Surrogate-model predictions

formula & theory & remark & result \\
\hline
NbN(10$\bar{1}$0) (P$\bar{6}$m2) deposited on CaPtO$_3$(110) (Cmcm) & ML-r2SCAN+rVV10 & this method failed a lab check: work of separation & interface separation energy 2.53 J/m2 \\
Sr(001) on BaO-ended BaTiO3(001) (cubic perovskite structure) & ML-r2SCAN+rVV10 & this method failed a lab check: a work of adhesion's change between two substrates & work of interfacial separation per unit area 0.42 J/m2 \\